Surrogate-model predictions

ML-estimated r²SCAN gives diffusion of the Fe(Ti)-V(Ti) complex in anatase TiO2 (neutral) a migration barrier of 2.38 eV.
surrogate HSE06 predicts that Cr migration by the interstitial mechanism in BN (P63/mmc) (hexagonal, charge +2) has a migration barrier of 0.53 eV.
ML-estimated HSE06 gives substitutional Fe on the Be site adjacent to substitutional Li on the Be site in wurtzite BeO (P63mc, hexagonal) a binding energy (positive if they attract) (Fe_Be(+1) + Li_Be(0) → Fe_Be–Li_Be(+1)) of 1.07 eV.
ML-r²SCAN predicts that Ga migration by the vacancy mechanism in HfSiO4 (I41/amd) (zircon-type, on O's site, paired with a vacancy of O, charge +1) has a migration barrier of 3.27 eV.
ML-HSE06 predicts that Zn on In's site next to a vacancy of In in bixbyite In2O3 (Ia-3) (remark: shallow levels aren't counted) has a transition level below conduction band (-1/-4) of 0.02 eV.
estimated HSE06 predicts that a substitutional Bi atom adjacent to a substitutional O atom in Si-I (remark: shallow levels aren't counted) has a transition level above valence band (0/-1) of 0.99 eV.
ML-predicted HSE06 gives substitutional As on the O site adjacent to the Fe interstitial in α-Al2O3 a binding energy (positive if they attract) (As_O(0) + Fe_i(+2) → As_O–Fe_i(+2)) of 1.38 eV.
estimated r²SCAN gives diffusion of the Zn(C)-V(C) complex in 3C-SiC (+2 charge state) a migration barrier of 5.32 eV.
ML-predicted HSE06 predicts that Ti on Al's site next to interstitial Fe in wurtzite AlN (P63mc) has a binding energy (positive if they attract) (Fermi level at the valence band's top) of -1.43 eV.
ML-predicted r²SCAN predicts that N migration by the interstitial mechanism in GaP (F-43m) (zinc-blende, charge +1) has a migration barrier of 1.33 eV.
ML-estimated HSE06 predicts that substitutional N on the Te site adjacent to the O interstitial in ZnTe (F-43m, cubic) has a binding energy (positive if they attract) (Fermi level at mid-gap) of 0.5 eV.
ML-estimated HSE06 predicts that substitutional N on the O site adjacent to the Mn interstitial in polar orthorhombic HfO2 (Pca21, orthorhombic) (remark: shallow levels aren't counted) has a transition level above valence band (0/-1) of 4.21 eV.
ML-predicted HSE06 gives substitutional Ag on the Zr site adjacent to substitutional In on the Zr site in baddeleyite (ZrO2) (remark: shallow levels aren't counted) a transition level above valence band (-3/-4) of 2.18 eV.
ML-estimated HSE06 predicts that Hf on Si's site next to Te on O's site in alpha-quartz SiO2 (P3221) (remark: shallow levels aren't counted) has a transition level above valence band (+2/+1) of 1.56 eV.
ML-HSE06 predicts that substitutional Hf on the Ga site adjacent to the C interstitial in hexagonal GaN (remark: shallow levels aren't counted) has a transition level above valence band (0/-1) of 3.19 eV.
ML-estimated HSE06 gives substitutional Al on the W site adjacent to substitutional Sr on the W site in 2H-WS2 (P63/mmc, hexagonal) a binding energy (positive if they attract) (Fermi level at mid-gap) of 0.45 eV.
surrogate HSE06 predicts that the Be interstitial adjacent to the Fe interstitial in rutile GeO2 (P42/mnm, tetragonal) (remark: shallow levels aren't counted) has a transition level above valence band (+5/+4) of 0.24 eV.
estimated HSE06 predicts that Mo diffusing interstitially in rutile SnO2 (+4 charge state) has a migration barrier of 1.52 eV.
ML-estimated HSE06 predicts that a Ga-on-As antisite defect adjacent to the C interstitial in zincblende GaAs (F-43m, cubic) (remark: shallow levels aren't counted) has a transition level above valence band (+2/+1) of 0.07 eV.
ML-HSE06 gives substitutional B on the Cd site adjacent to the Cu interstitial in zincblende CdTe (F-43m, cubic) a binding energy (positive if they attract) (between neutral defects) of 0 eV.
ML-predicted HSE06 predicts that Ta on Zn's site next to Ti on Zn's site in InGaZnO4 (P2/m) (an ordered alloy) (remark: shallow levels aren't counted) has a transition level above valence band (+5/+4) of 2.02 eV.
ML-estimated HSE06 gives Sc on Y's site next to Y on O's site in cubic Y2O3 (Ia-3) a binding energy (positive if they attract) (Sc_Y(-1) + Y_O(-1) → Sc_Y–Y_O(-2)) of 0.94 eV.
ML-HSE06 gives substitutional Te on the N site adjacent to substitutional Ti on the Si site in beta-Si3N4 (remark: shallow levels aren't counted) a transition level above valence band (-1/-2) of 5.53 eV.
ML-HSE06 gives substitutional S on the O site adjacent to substitutional Si on the Hf site in ordered Hf0.5Zr0.5O2 (Pc, monoclinic) (chemically ordered alloy) (remark: shallow levels aren't counted) a transition level above valence band (+4/+2) of 1.96 eV.